Learned estimates of DFT results for known or invented materials (not simulated directly):

* Li12MnFeGe2 (I4/mmm): ML-r2SCAN predicted Eg 0.0 eV
* Zr5Fe9Ni3BiAs24 (P2/m, no. 10): ML-r2SCAN predicted Eg 0.0 eV
* AcLaNb2Ge2O12 (I41md, no. 109): ML-r2SCAN predicted Eg 2.7 eV
* Gd2TaO5 (P-1, no. 2): ML-r2SCAN predicted Eg 0.9 eV